Estimated by a model fitted to DFT

| compound | functional | remark | ideal work of separation (W_sep) [J/m^2] |
|---|---|---|---|
| cubic ThGe(100)/cubic titanium cobalt antimonide (110) interface | ML-estimated r²SCAN+rVV10 | this method failed a lab check: work of separation | 2.23 |
| tetragonal Pd4Se(001)/cubic YPt2(100) interface | ML-estimated r²SCAN+rVV10 | - | 4.36 |
| orthorhombic BaPd(111)/orthorhombic GeAsSe(001) interface | ML-estimated r²SCAN+rVV10 | this method failed a lab check: work of separation | 0.91 |
| tetragonal iridium oxide (110)/orthorhombic scandium monogermanide (111) interface | ML-estimated r²SCAN+rVV10 | - | 3.66 |